| compound | space group | case | functional | E_form [eV] |
|---|---|---|---|---|
| Cs4Li2TaBi3O11 | P-1 | neutral Li vacancy, Li-rich conditions | ML-DFT-r2SCAN | 4.1 |